A fitted model's guesses for possibly hypothetical materials.

1. Fm-3m Pb(110) on P-31m BaSb2O6(10-11): ML-r²SCAN+rVV10 (remark: this method failed a lab check) work of separation (WoS) 0.9 J/m^2
2. monoclinic Pt5Se4(001) grown on cubic Si(100): ML-r²SCAN+rVV10 (remark: this method failed a lab check) work of separation (WoS) 1.9 J/m^2
3. tetragonal Sn(100) grown on hexagonal LiO(10-10): ML-r²SCAN+rVV10 (remark: this method failed a lab check) work of separation (WoS) 0.5 J/m^2
4. Fm-3m LiCl(100) on I41/amd YSi2(001): ML-r²SCAN+rVV10 (remark: this method failed a lab check) work of separation (WoS) 0.3 J/m^2
5. fcc Cu(111) grown on orthorhombic Rb2Se3(110): ML-r²SCAN+rVV10 (remark: this method failed a lab check) work of separation (WoS) 0.9 J/m^2
6. rhombohedral PdCoO2(0001) grown on monoclinic As2Te3(001), lattice match 2: ML-r²SCAN+rVV10 (remark: this method failed a lab check) work of separation (WoS) 3.1 J/m^2
7. hexagonal Zr5Al3C(10-10) grown on tetragonal TeO2(100): ML-r²SCAN+rVV10 (remark: this method failed a lab check) work of separation (WoS) 4.4 J/m^2
8. P42/mnm MnF2(100) on Pn-3m Ag2O(110): ML-r²SCAN+rVV10 (remark: this method failed a lab check) work of separation (WoS) 0.9 J/m^2
9. rhombohedral PdCoO2(0001) grown on trigonal PtSe2(0001): ML-r²SCAN+rVV10 (remark: this method failed a lab check) work of separation (WoS) 2.5 J/m^2
10. tetragonal MnF2(100) grown on cubic CaS(100): ML-r²SCAN+rVV10 (remark: this method failed a lab check) work of separation (WoS) 0.8 J/m^2
11. tetragonal Ba4Sb2O(001) grown on tetragonal Ag2BaGeS4(001): ML-r²SCAN+rVV10 (remark: this method failed a lab check) work of separation (WoS) 0.7 J/m^2
12. Pm-3m ScPt3(100) on Fm-3m GeTe(111): ML-r²SCAN+rVV10 (remark: this method failed a lab check) work of separation (WoS) 2.4 J/m^2
13. rhombohedral RbIO3(11-20) grown on fcc Au(110): ML-r²SCAN+rVV10 (remark: this method failed a lab check) work of separation (WoS) 0.7 J/m^2
14. tetragonal TiAl(110) grown on tetragonal SrTiN2(001): ML-r²SCAN+rVV10 (remark: this method failed a lab check) work of separation (WoS) 1.5 J/m^2
15. orthorhombic PtSi(011) grown on cubic ErSb(100): ML-r²SCAN+rVV10 (remark: this method failed a lab check) work of separation (WoS) 1.3 J/m^2
16. bcc Li(100) grown on chalcopyrite AgInTe2(001): ML-r²SCAN+rVV10 (remark: this method failed a lab check) work of separation (WoS) 1.8 J/m^2
17. R-3c InF3(01-12) on I-42d ZnSiAs2(110): ML-r²SCAN+rVV10 (remark: this method failed a lab check) work of separation (WoS) 1.0 J/m^2
18. Pmc21 AlInN2(010) [wurtzite (10-10)] on Cc Cu2SnS3(010), fit 2: ML-r²SCAN+rVV10 (remark: this method failed a lab check) work of separation (WoS) 1.5 J/m^2
19. cubic HoTl(100) grown on HfO2(010) (Pbca): ML-r²SCAN+rVV10 (remark: this method failed a lab check) work of separation (WoS) 3.1 J/m^2
20. orthorhombic SrHfO3(001) grown on tetragonal XeF2(101): ML-r²SCAN+rVV10 (remark: this method failed a lab check) work of separation (WoS) 1.2 J/m^2
21. pyrite-type PdAs2(100) grown on tetragonal BaZrN2(001): ML-r²SCAN+rVV10 (remark: this method failed a lab check) work of separation (WoS) 0.9 J/m^2
22. rock-salt ThSe(100) grown on orthorhombic NiSi(001): ML-r²SCAN+rVV10 (remark: this method failed a lab check) work of separation (WoS) 2.1 J/m^2
23. cubic Nb3Al2C(100) grown on cubic CoSi2(110): ML-r²SCAN+rVV10 (remark: this method failed a lab check) work of separation (WoS) 3.6 J/m^2
24. Cmc21 Ag2GeS3(100) on P63/mmc Ru(0001): ML-r²SCAN+rVV10 (remark: this method failed a lab check) work of separation (WoS) 2.1 J/m^2
25. B2 PrMg(100) grown on NbTe(10-11) (P-6m2): ML-r²SCAN+rVV10 (remark: this method failed a lab check) work of separation (WoS) 2.1 J/m^2
26. monoclinic ZrSe3(001) grown on orthorhombic Sr2In2O5(100): ML-r²SCAN+rVV10 (remark: this method failed a lab check) work of separation (WoS) 0.7 J/m^2
27. L10 MnPt(110) grown on orthorhombic CrSBr(001): ML-r²SCAN+rVV10 (remark: this method failed a lab check) work of separation (WoS) 0.7 J/m^2
28. orthorhombic YCuS2(100) grown on monoclinic MnPS3(001): ML-r²SCAN+rVV10 (remark: this method failed a lab check) work of separation (WoS) 0.3 J/m^2
29. fcc Ac(111) grown on cubic ScF3(110): ML-r²SCAN+rVV10 (remark: this method failed a lab check) work of separation (WoS) 1.2 J/m^2
30. Fm-3m AgBr(100) on P63/mmc AgCoO2(10-10): ML-r²SCAN+rVV10 (remark: this method failed a lab check) work of separation (WoS) 0.7 J/m^2
31. R-3m SnSb2Te4(0001) on P-4m2 AlGaAs2(100) [zincblende (110)]: ML-r²SCAN+rVV10 (remark: this method failed a lab check) work of separation (WoS) 0.3 J/m^2
32. tetragonal GeO2(101) grown on rhombohedral LaAlO3(10-14), lattice match 2: ML-r²SCAN+rVV10 (remark: this method failed a lab check) work of separation (WoS) 2.2 J/m^2